{"formula": "amorphous Y39Hf35Mg21Al5 oxynitride with 65% N", "xc": "ML-r2SCAN with HSE06's shift", "remark": "a learned potential made the glass; this method failed a lab check", "predicted Tauc gap [eV]": 3.10}
{"formula": "amorphous HfO₂ covered by Cu₃Os, interfacial oxygen 7 nm⁻²", "xc": "ML-r2SCAN", "remark": "a learned potential made the glass", "unrelaxed work of separation [J/m²]": 2.69}